Within ML-r2SCAN+rVV10 with HSE06 band edges, F-43m GaSb(110) on Pm-3m RbGeI3(110) is found to have a ΔEv (GaSb relative to RbGeI3) of 0.20 eV. Within ML-RPBE, the (100) face of InVTe2S8 (No. 14) is found to have an adsorption energy of atomic hydrogen at the GGA-RPBE level of 0.27 eV. Sulfur at an interstitial site (S_i) in ordered In0.5Ga1.5O3 (No. 2) was studied in an ML model of the study of a defect (r2SCAN, against HSE06's band edges) (remark: further charges may be stable), where its E_f(defect) at EF = (EV + EC)/2 for the most favorable chemical potentials equals 2.99 eV. Within ML-r2SCAN, CaAg2O4 (I41/a) (remark: without LO-TO splitting) is found to have a highest optical phonon frequency at Γ of 609 cm-1.